# Estimates from a network trained on simulations for real and hypothetical materials (not simulated directly)

ZrP5RuW2 (space group #123)
functional: ML-OFR2
formation enthalpy: -0.56 eV/atom

Li2Co3AsO8 (space group P63mc)
functional: ML-r2SCAN+rVV10
bulk elastic modulus: 176 GPa

InCu2SbS4 (space group #8)
functional: ML-r2SCAN+rVV10
effective mass of holes: 0.99 m0

a-Al26.8Hf10.2Si5.5O28.7N28.7
functional: ML-r2SCAN meta-GGA
remark: a learned potential made the glass
zero-frequency dielectric constant: 12.6